Approximate values from a learned model for materials that may not exist:

Q: What does ML-DFT (r2SCAN) give for the Sc-Mn-Ni-Ga compound Sc2MnNi2Ga in P-3m1?
A: The formation energy from the elements is -0.47 eV/atom.

Task: estimate the ML-r2SCAN+rVV10 with HSE06 band edges result for tetragonal Zn3P2(100) covered by cubic NaCl(110), coincidence cell 2.
Answer: VBM of NaCl relative to Zn3P2 -4.26 eV

Task: estimate the ML-DFT (r2SCAN) result for CdZnO2 in P21.
Answer: hole mass 1.79 m_0

Q: What does ML-r2SCAN+rVV10 give for the AlB2-type ThNi2(10-10)/cubic Ti2C(100) interface (remark: this method failed a lab check)?
A: The work of separation is 4.32 J m-2.

Task: estimate the ML-DFT (r2SCAN) result for the (0 1 0) surface plane of Nb-Al-Ni-Ag compound Nb2Al3Ni18Ag3 in Cm.
Answer: work function Φ 4.51 eV

Task: estimate the ML-DFT (r2SCAN) result for the Ir-Ga-Cu compound IrGa3Cu2 in C2/m.
Answer: Drude plasma energy ħΩ_p 4.64 eV

Q: What does ML-r2SCAN+D3 give for amorphous Ge36As5Se59 (remark: a learned potential made the glass)?
A: The estimated E_g (without band tails) is 1.59 eV.

Task: estimate the ML-r2SCAN with HSE06 band edges result for YPt2 on GaAs(001) (remark: this method failed a lab check).
Answer: E_c − E_F at the interface 0.38 eV

Q: What does ML-HSE06 + spin-orbit coupling give for the interface of GeSn (3.125% Sn) with SiGe (40.625% Ge), pseudomorphic on Ge(110) (remark: this method failed a lab check)?
A: The VBM of Ge0.96875Sn0.03125 relative to Si0.59375Ge0.40625 is 0.43 eV.

Q: What does ML-r2SCAN+rVV10 give for I4/mcm Hf2Si(101) on R-3m SrCN2(01-12) (remark: this method failed a lab check)?
A: The work of separation is 1.17 J m-2.

Task: estimate the ML-DD-r2SCANH with spin-orbit coupling result for dibarium trisilicate in P21/c.
Answer: estimated electronic band gap 8.33 eV

Q: What does ML-DFT (r2SCAN) give for Zr14Co8Pd7Pt in Pmn21?
A: The formation energy from the elements is -0.49 eV/atom.